Rough figures, taken from calculations and perturbed at random

corundum (Al$_{2}$O$_{3}$), yttrium–vacancy defect pair (Y$_{Al}$–V$_{Al}$)
functional: approximate HSE06
remark: the host may rearrange around Y_Al–v_Al(+3); Y_Al–v_Al can rearrange into a lower defect; v_Al(+2) can rearrange into a lower defect; the host may rearrange around v_Al(+2); v_Al can rearrange into a lower defect
E$_{bind}$ for Y$_{Al}$[+] + V$_{Al}$[2+] -> (Y$_{Al}$-V$_{Al}$)[3+] (positive means attraction): 0.69 eV